Estimates, from a fitted model

Columns: ML-estimated rigidity [gigapascals]; ML-estimated highest phonon frequency [cm⁻¹]; ML-estimated Debye characteristic temperature [K]
Eu0.25Ce0.75 is 11.6, 150, 130
Sc0.08Lu0.92 is 28.3, 158, 180
Co0.66Cu0.34Fe2O4 is 58, 673, 500
Zr3Si0.2Ge0.8C2 is 115, 612, 560
ZrFe6Sn6 is 64, 276, 360
Na3EuGe3H2O10 is 28.0, 1477, 360
Sr0.73Ba0.27H4SO6 is 14.9, 2798, 330
La3Ge2Al is 33.9, 258, 260